Task: estimate the ML-r²SCAN+rVV10, from the Fermi surface result for Ga$_3$ZnAc (I4mm).
Answer: direction-averaged plasma frequency 4.3 eV

Task: estimate the ML-r2SCAN meta-GGA result for Pt$_2$Sn$_2$GaIn (Immm).
Answer: plasma energy ħω_p 6.3 eV

Task: estimate the ML-r2SCAN meta-GGA result for PtFeZr4 (No. 97).
Answer: plasma energy ħω_p 2.3 eV

Task: estimate the ML-r²SCAN, from the Fermi surface result for InAu$_2$Ag$_3$ (Pmmm).
Answer: direction-averaged plasma frequency 7.7 eV

Task: estimate the ML-r2SCAN meta-GGA result for AuPtZr$_2$ (P2$_1$/m).
Answer: plasma energy ħω_p 3.2 eV

Q: What does ML-r2SCAN meta-GGA give for In$_2$Au$_3$Sr$_2$ (C2/m)?
A: The plasma energy ħω_p is 4.2 eV.

Q: What does ML-r2SCAN meta-GGA give for Zn$_2$ScY$_6$ (C2/m)?
A: The plasma energy ħω_p is 1.9 eV.

Q: What does ML-r2SCAN meta-GGA give for Cu$_6$TmCa$_2$Ge$_6$ (Fmmm)?
A: The plasma energy ħω_p is 3.9 eV.